Calculated results with some random noise added

1. cubic YAG in Ia3̄d, interstitial Ca (Caᵢ) diffusion, garnet, charge state +2: approximate r2SCAN migration barrier (in all three dimensions) 1.01 eV
2. cubic silicon in Fd3̄m, vacancy-mediated B diffusion on the Si sublattice, diamond-cubic, charge state -1, unpaired electrons: 2: approximate r2SCAN migration barrier (in all three dimensions) 2.44 eV
3. tetragonal germanium dioxide in P4₂/mnm, vacancy-mediated Y diffusion on the Ge sublattice, rutile, charge state -5: approximate HSE06 (remark: The guest and the vacancy have formal charges of one sign, so they may repel, and be kept together only by the definition) migration barrier (within the (1 1 0) plane) 2.31 eV
4. cubic yttrium oxide in Ia3̄, interstitial C (Cᵢ) diffusion, bixbyite, charge state -2: approximate HSE06 migration barrier (along [0 1 0]) 1.73 eV